Ag(111) on Al2SiO5(001) (andalusite structure); ML-r2SCAN+rVV10 with HSE06 band edges; Schottky barrier to the conduction band 3.62 eV
tantalum in titanium at 800 K; ML-DFT-r2SCAN; GB segregation free energy -0.21 eV
AgMg2GaTe4 in I-42m, Ag migration by the vacancy mechanism, charge: 1, path: the easiest; ML-HSE06 on a learned potential's paths; E_m 1.10 eV
In0.9375Ga0.0625As/InAs0.75Sb0.25 on In0.75Al0.25P(110); ML-HSE06 + SOC (remark: this method failed a lab check); ΔE_v (In0.9375Ga0.0625As relative to InAs0.75Sb0.25) -0.38 eV
Ce4FeAl6Ge6 in Im-3m; ML-DFT-r2SCAN; shear modulus G 62 GPa
TlZrI in No. 166; ML-r2SCAN+rVV10; estimated energy gap 0.00 eV
BiSbTeSe2 in No. 160, (11-20) slab; ML-DFT-r2SCAN; surface energy 0.39 J/m2
CsK7Na4Ni4Br21F3 in No. 2, (001) slab, from the bulk band edges; ML-r2SCAN+U; VBM depth below vacuum 6.21 eV
potassium cyanate in No. 57; ML-DFT-r2SCAN (remark: without LO-TO splitting); highest optical phonon frequency at Γ 2188 1/cm
GaAs1−xSbx (x = 0.4375)/Si1−xGex (x = 0.875) heterostructure, pseudomorphic on Zn0.4375Cd0.5625S(001); ML-HSE06 + SOC (remark: this method failed a lab check); ΔE_v (GaAs0.5625Sb0.4375 relative to Si0.125Ge0.875) 0.00 eV
BaPu2N3 in No. 139, neutral N-site vacancy (VN), under nitrogen-rich conditions; ML-DFT-r2SCAN; ΔE_f 2.41 eV
AcHfNbO6 in No. 14; ML-PBE0; high-frequency dielectric constant 4.00